Estimates, from a fitted model

Columns: ML-estimated coefficient of thermal expansion [10⁻⁶/K]; ML-estimated volume per atom [Å³ per atom]
TiSiF7 is 19 12.8
AlNa3O3 is 18 13.1
SnGeO4 is 4.7 10.6
Bi0.96Sb0.04 is 14 35
Nb2BeO6 is 6.5 10.7
AgGe2P3 is 7.7 20
BrSi is 27 28
Li0.6Na0.4F is 33 9.9
Rb3LiMo2O8 (space group No. 164) is 32 18.5
GeAs2S7 is 19 25
Li3CuF5 is 22 9.8
TmAs0.7P0.3O4 is 5.7 12.3